Task: estimate the ML-HSE06+SOC result for an Al0.75Ga0.25As0.5625Sb0.4375/ZnSe1−xTex (x = 0.9375) heterostructure, (001) orientation, at the in-plane lattice constant of InP (remark: this method failed a lab check).
Answer: ΔEc (second layer relative to the first layer) 0.26 eV

Task: estimate the ML-DFT-r2SCAN result for YCu2SnAl [P4/nmm].
Answer: estimated E_gap 0.00 eV

Q: What does ML-r2SCAN+rVV10 give for orthorhombic CdBaGeS4 [Ama2, #40] (remark: without LO-TO splitting)?
A: The highest-frequency Γ mode without LO–TO splitting is 411 cm^-1.

Task: estimate the ML-DFT-r2SCAN result for amorphous Si-Mg-Ta-O-N (cation ratio Si:Mg:Ta = 41:40:19, N/(N+O) = 0.23) (remark: a learned potential made the glass).
Answer: formation energy per atom (ΔEf) -2.46 eV atom⁻¹

Q: What does ML-r2SCAN+rVV10 with HSE06 band edges give for rhombohedral SrCeN2(10-14) contacted by tetragonal TaP(101) (remark: this method failed a lab check)?
A: The Schottky barrier to the conduction band is 0.31 eV.

Q: What does ML-DFT-r2SCAN give for hexagonal SrMg4As3O12I [P6_3, #173]?
A: The average LTC at 300 K excluding isotope scattering, from r2SCAN Boltzmann transport calculations is 1.97 W/m·K.

Task: estimate the ML-r2SCAN with HSE06 band edges result for TiCu on β-Ga2O3(001) (remark: this method failed a lab check).
Answer: Schottky barrier to the conduction band -0.07 eV

Q: What does an ML model of the study of a defect (r2SCAN+rVV10, against HSE06's band edges) give for hydrogen at an interstitial site in tetragonal B2AsP [P-4m2, #115] (remark: further charges may be stable)?
A: The defect formation energy (DFE) with EF at the center of the band gap, under defect-favoring growth conditions is 3.12 eV.

Task: estimate the ML-DFT-r2SCAN result for rhombohedral NbZrYB6 [R3m, #160].
Answer: ρ(300 K) 9.7 micro-ohm cm

Q: What does ML-r2SCAN with HSE06's shift give for amorphous Zr0.67La0.24P0.09Ox (remark: a learned potential made the glass; this method failed a lab check)?
A: The estimated optical gap E_opt from Tauc extrapolation is 5.24 eV.

Task: estimate the ML-DFT-r2SCAN result for monoclinic FeTm3Si3 [C2/m, #12] (remark: without LO-TO splitting).
Answer: highest-frequency Γ mode without LO–TO splitting 384 cm^-1

Q: What does ML-DFT-r2SCAN give for monoclinic Mg5Si2N6 [C2/m, #12] (at 300 K)?
A: The isotopically pure κph is 4.6 W/m·K.

Q: What does ML-DFT-r2SCAN give for monoclinic Ta2CaKO6F [P2_1, #4]?
A: The high-frequency dielectric constant ε∞ is 3.75.

Task: estimate the ML-DFT-r2SCAN result for triclinic CaSb2O6 [P1, #1] (at 300 K).
Answer: isotopically pure κph 8.9 W/m·K

Task: estimate the ML-r2SCAN+rVV10 result for monoclinic GaPt2K2 (11-1) [C2/c, #15].
Answer: work function φ 2.47 eV

Q: What does ML-r2SCAN on a learned potential's paths give for strontium vacancy migration in monoclinic Ni2Zn3NbSr3 [Cm, #8] (path: the easiest)?
A: The barrier height for migration is 0.48 eV.